Task: estimate the ML-r²SCAN+rVV10 result for Be2Ir2Sb2Se5Si5 [P3m1].
Answer: hole mass 0.44 m_e

Q: What does ML-HSE06 with spin-orbit coupling where it matters, averaged at 300 K, over all directions give for La2O3 (lanthanum oxide) [Pbcn]?
A: The mean hole mass in HSE06 is 3.24 mₑ.

Q: What does ML-r²SCAN+U give for EuK2MnO4 [P2/m]?
A: The hole mass is 2.91 m_e.

Q: What does ML-DFT-r2SCAN give for Al2FeSi2W [F222]?
A: The hole mass is 1.01 m_e.